Estimated by a model fitted to DFT

alpha-Al2O3 (R-3c), substitutional Cu on the Al site with substitutional Si on the Al site as its nearest neighbour
functional: surrogate HSE06
remark: shallow levels aren't counted
transition level above valence band (+1/0): 1.12 eV

c-BN, S on N's site next to Se on N's site
functional: estimated HSE06
binding energy (positive if they attract) (Fermi level at the conduction band's bottom): 0.77 eV

tetragonal ZrO2, 0 state of the interstitial S atom
functional: surrogate r2SCAN
activation energy for migration: 0.92 eV

C (Fd-3m), substitutional Lu on the C sublattice diffusing with a C vacancy [-1], diamond-cubic
functional: ML-estimated r2SCAN
rate-limiting migration barrier: 9.88 eV